{"formula": "Hf4CuGa", "sg": "I4/mcm", "xc": "ML-r2SCAN meta-GGA", "plasma frequency [eV]": 2.90}
{"formula": "Zr12Tl3FeN10", "sg": "P-4m2", "xc": "ML-r2SCAN+rVV10", "bulk modulus [GPa]": 181}
{"formula": "Rb2UO4", "sg": "I4/mmm", "case": "oxygen vacancy hopping, ion charge: -2, path: the easiest", "xc": "ML-HSE06 on a learned potential's paths", "migration barrier [eV]": 0.63}
{"formula": "1L-GeS on a tantalum diselenide electrode", "xc": "ML-r2SCAN+rVV10", "unrelaxed work of separation [J/m²]": 0.33}
{"formula": "monolayer WSSe (S side down) on Hf(10-10)", "xc": "ML-r2SCAN+rVV10", "unrelaxed work of separation [J/m²]": 3.25}
{"formula": "C10H12ClNO2", "sg": "P-1", "case": "for T = 300 K", "xc": "ML-r2SCAN meta-GGA", "isotopically pure lattice thermal conductivity [W/(m K)]": 1.47}
{"formula": "TiTa2(10-10)", "sg": "P-3m1", "xc": "ML-r2SCAN+rVV10", "work function [eV]": 3.88}
{"formula": "HfPt4", "sg": "P4/m", "xc": "ML-r2SCAN meta-GGA", "plasma frequency [eV]": 3.24}
{"formula": "In12Ni3Mo8Au", "sg": "Fm-3m", "xc": "ML-r2SCAN meta-GGA", "shear modulus [GPa]": 56}
{"formula": "V3Sc gate on amorphous zirconia", "xc": "ML-r2SCAN meta-GGA", "remark": "a learned potential made the glass; this method failed a lab check", "effective work function [eV]": 3.66}
{"formula": "BaLaFe2O5", "sg": "Pbam", "xc": "ML-r2SCAN meta-GGA", "predicted band gap [eV]": 0.33}
{"formula": "Fm-3m PbS(100) on C2/m SrBi2O4(100)", "xc": "ML-r2SCAN+rVV10", "remark": "this method failed a lab check", "work of separation [J/m²]": 0.36}
{"formula": "F-43m cadmium telluride (100) on top of I23 bismuth silicon oxide (100)", "xc": "ML-r2SCAN+rVV10 with HSE06 band edges", "valence offset (film less substrate) [eV]": 1.73}
{"formula": "Rb4Ag4S3O9", "sg": "C2/m", "xc": "ML-r2SCAN+rVV10", "hole mass [m_e]": 1.52}
{"formula": "P4/mbm Nb3Si2(100) on F-43m BeS(100), fit 2", "xc": "ML-r2SCAN+rVV10 with HSE06 band edges", "remark": "this method failed a lab check", "electron barrier [eV]": 1.50}
{"formula": "silicon calcium oxynitride glass (Ca/(Si+Ca) = 0.32, N/(N+O) = 0.15)", "xc": "ML-r2SCAN+rVV10", "remark": "a learned potential made the glass", "formation energy [eV/atom]": -2.82}
{"formula": "BiSc(BO3)2", "sg": "R-3", "case": "Ni_Sc center, at the defect's most favorable μ limit", "xc": "ML-r2SCAN with HSE06 band edges", "remark": "further charges may be stable", "formation energy with Fermi level in mid gap [eV]": -0.36}
{"formula": "lead(111) deposited on B-ended rhombohedral MoB2-structured molybdenum diboride (0001)", "xc": "ML-r2SCAN+rVV10", "remark": "this method failed a lab check", "work of separation [J/m²]": 1.47}
{"formula": "CaCu2S2", "sg": "Pnma", "case": "for T = 300 K", "xc": "ML-r2SCAN meta-GGA", "isotopically pure lattice thermal conductivity [W/(m K)]": 1.10}
{"formula": "Pb3Al2(PO4)4", "sg": "P2_1/c", "case": "neutral V_O center, μ_O at the O-rich limit", "xc": "ML-HSE06 hybrid DFT", "formation energy [eV]": 4.51}
{"formula": "Zr0.53Ti0.22Ta0.13Si0.12O2.06 glass", "xc": "ML-r2SCAN with HSE06's shift", "remark": "a learned potential made the glass; this method failed a lab check", "predicted Tauc gap [eV]": 4.46}
{"formula": "Y4Ag2In5", "sg": "Fm-3m", "case": "(210) surface", "xc": "ML-GGA-PBEsol", "surface energy [J/m2]": 1.14}
{"formula": "non-crystalline Fe0.66Nb0.16Si0.18", "xc": "ML-r2SCAN meta-GGA", "remark": "a learned potential made the glass", "formation energy [eV/atom]": -0.05}
{"formula": "InAm2SbO7", "sg": "Imma", "case": "(001) surface", "xc": "ML-r2SCAN meta-GGA", "surface energy [J/m2]": 1.18}
{"formula": "Si0.85Ti0.15O2 glass", "xc": "ML-r2SCAN meta-GGA", "remark": "a learned potential made the glass", "predicted gap with tail states [eV]": 3.94}
{"formula": "ZnTa2O6(112)", "sg": "P4_2/nmc", "case": "from the bulk band edges", "xc": "ML-HSE06 hybrid DFT", "ionization potential [eV]": 8.55}
{"formula": "LaP(100)", "sg": "Fm-3m", "xc": "ML-r2SCAN meta-GGA", "adsorption energy of H by r2SCAN [eV]": 0.44}
{"formula": "LiAt", "sg": "P63/mmc", "xc": "ML-r2SCAN+rVV10", "electron effective mass [m_e]": 0.248}
{"formula": "Bi3YSe6", "sg": "P2_1/m", "xc": "ML-HSE06 hybrid DFT", "predicted band gap [eV]": 1.38}
{"formula": "R-3c calcium carbonate (10-14) on top of F-43m boron nitride (110)", "xc": "ML-r2SCAN+rVV10 with HSE06 band edges", "valence offset (film less substrate) [eV]": -1.20}
{"formula": "LaLi3Si2", "sg": "P6/mmm", "xc": "ML-r2SCAN meta-GGA", "shear modulus [GPa]": 40.2}
{"formula": "amorphous La0.7Ba0.3O1.16N0.13/silicon interface", "xc": "ML-r2SCAN with hybrid band edges", "remark": "a learned potential made the glass; this method failed a lab check", "electron barrier [eV]": 0.94}